Estimates, from a fitted model

Columns: ML-estimated mean atomic volume [Å³]; ML-estimated Debye temperature Θ_D [kelvin]; ML-estimated thermal conductivity [W/(m K)]; ML-estimated bulk modulus K [GPa]; ML-estimated melting point T_m [K]
Cs₃H₂SO₂F₅ [P2₁/c, monoclinic], 18.9 159 0.500 15.7 550
KDyHgSe₃, 28 167 0.75 31.9 1200
Sr₄Al₆SeO₁₂, 17.1 408 2.85 85 2100
Co₁.₆₉Ni₁.₃₁P₂O₈, 10.9 511 3.39 97 1500
Pd₂N₂O, 12.5 298 15.4 106 1100
Co₅B₃, 8.7 588 24.1 245 1600
Ba₂MnGaO₂.₂F₃.₈, 14.9 323 1.99 83 1500
K₂CdH₄(TeO₅)₂, 12.5 317 1.30 44.0 930